In₀.₀₆₂₅Al₀.₅Ga₀.₄₃₇₅As/GeSn (Sn fraction 0.125) heterostructure (substrate: In₀.₅Al₀.₅As(001))
functional: ML-HSE06 + SOC
remark: this method failed a lab check
VBM of In₀.₀₆₂₅Al₀.₅Ga₀.₄₃₇₅As relative to Ge₀.₈₇₅Sn₀.₁₂₅: -0.81 eV

In₀.₁₈₇₅Al₀.₆₈₇₅Ga₀.₁₂₅N/In₀.₃₁₂₅Al₀.₆₂₅Ga₀.₀₆₂₅N heterostructure (substrate: AlN(0001))
functional: ML-HSE06 + SOC
remark: this method failed a lab check
VBM of In₀.₁₈₇₅Al₀.₆₈₇₅Ga₀.₁₂₅N relative to In₀.₃₁₂₅Al₀.₆₂₅Ga₀.₀₆₂₅N: -0.32 eV

ZnSe/Al₀.₆₂₅Ga₀.₃₇₅As₀.₈₁₂₅P₀.₁₈₇₅ heterostructure (substrate: GaAs(001))
functional: ML-HSE06 + SOC
remark: this method failed a lab check
VBM of ZnSe relative to Al₀.₆₂₅Ga₀.₃₇₅As₀.₈₁₂₅P₀.₁₈₇₅: -0.57 eV

AlGaN (Al fraction 0.875)/InAlN (In fraction 0.1875) heterostructure (substrate: ZnO(0001))
functional: ML-HSE06 + SOC
remark: this method failed a lab check
VBM of Al₀.₈₇₅Ga₀.₁₂₅N relative to In₀.₁₈₇₅Al₀.₈₁₂₅N: -0.08 eV